Rough figures, taken from calculations and perturbed at random

formula  case  theory  transition level above valence band (+1/-1) [eV]
m-hafnium(IV) oxide  H–Sn complex (H_i–Sn_Hf)  approximate HSE06  3.95